Neither calculated nor measured, every value below is a machine-learned model's estimate of what the named method would find. Some random noise has been added.

The ML-predicted HSE06 value of the pairwise binding energy for the nearest-neighbour pair of the In_Ge substitutional defect and a single Sr atom replacing Ge in Ge (Fd-3m) (remark: all defects neutral) is 0.9 eV.
Result for TiO2 (P42/mnm) containing one Zr atom in an interstitial position and the Sb_Ti substitutional defect as nearest neighbours, ML-predicted HSE06 level, pair binding strength (energy by which the neutral pair lies below its separate neutral constituents): -0.42 eV.
For reference, the ML-predicted HSE06 complex binding energy (sum of the two neutral formation energies minus that of the neutral pair) for SiGe, ordered as zinc blende (the real alloy is random) containing an extra F atom between lattice sites and Sr at a site normally held by Si as nearest neighbours is 1.97 eV.
Within the ML-predicted r2SCAN+rVV10 approximation, the film-substrate work of separation (including relaxation, with the impurity remaining on the surface where it is more stable) for B-ended aluminium diboride-type ZrB2(0001) coated with Bi(0001), with Cl at an areal density of 11.5 nm^-2 at the boundary (remark: this method has passed no lab check, and failed one on pairs that react) takes the value 1.3 J/m2.
The ML-predicted HSE06 binding energy (drop in energy from two distant neutral defects to one neutral pair) for a defect pair in ZrSiO4 with Sb occupying one O site next to one Be atom in place of a host Si atom is about 4.9 eV.
ML-predicted r2SCAN puts the separation energy per unit area (after relaxation, impurity kept on the side that minimizes the energy) for Ag(001) on bixbyite-type Sc2O3(110) with Ti at 5.9 atoms per nm² where the two meet (remark: not checked against measurements) at about 2.5 J/m2.
In the ML-predicted r2SCAN description of a film of Cu(001) on V2C(111) (ζ-Fe2N structure) with 3.4e14 atoms/cm² of Cl at the interface (remark: not checked against measurements), the relaxed work of separation (cost per unit area of detaching the film, with the impurity on the more favourable face) is 0.9 J/m2.
Method: ML-predicted HSE06; property: pair dissociation energy (energy needed to split the neutral pair into isolated neutral defects); structure: the nearest-neighbour pair of the C_Ga substitutional defect and a single Mo interstitial in β-Ga2O3; value: about 3.39 eV.
Result for Mo-ended A15-type Mo3Si(110) coated with TiN(001), with 4.0e14 atoms/cm² of Cl at the boundary (remark: not checked against measurements), ML-predicted r2SCAN level, interfacial work of separation: 0.2 J/m².
The entry for the first-neighbour pair formed by Pd at a site normally held by Ge and the Au_Si substitutional defect in SiGe, ordered as zinc blende (the real alloy is random) records the ML-predicted HSE06 pair binding energy (energy of the isolated neutral defects minus that of the neutral pair) as 1.0 eV.
This section concerns an interstitial Zn atom immediately neighbouring Cr occupying one Ge site in SiGe (F-43m), whose defect binding energy (pair and separate parts all uncharged, positive means bound) in ML-predicted HSE06 is 2.20 eV.
ML-predicted HSE06 predicts the defect-defect binding energy for H on a host lattice site as a nearest neighbour of one Re atom in place of a host Si atom in Si (remark: all defects neutral) to be about 2.4 eV.
